Learned estimates of DFT results for possibly hypothetical materials:

When CuMgP₂O₇ (No. 5) is calculated with ML-DFT-HSE06, the estimated band gap is 4.04 eV.
When Ga₂SAs (No. 51) is calculated with ML-HSE06+D3, the estimated band gap is 0.29 eV.
We ran ML-DFT-HSE06 on aluminum iridium telluride (Al₃IrTe₆) (No. 163) and found that its estimated band gap is 1.58 eV.
We ran ML-DFT-HSE06 on Cu₃Fe₄HfSc₁₆O₄₈ (No. 5) and found that its estimated band gap is 1.49 eV.
When C13H13ClCuN2O2 (P-1) is calculated with ML-DFT-HSE06, the estimated band gap is 3.21 eV.
When NaRh4GaAl2Si (I4mm) is calculated with ML-DFT-HSE06, the estimated band gap is 0.00 eV.
When Sr₆YScBi₃B₃O₁₈ (No. 2) is calculated with ML-DD-r2SCANH with spin-orbit coupling, the estimated band gap is 4.34 eV.
When CaHg₂TeO₆ (No. 26) is calculated with ML-DFT-HSE06, the estimated band gap is 2.19 eV.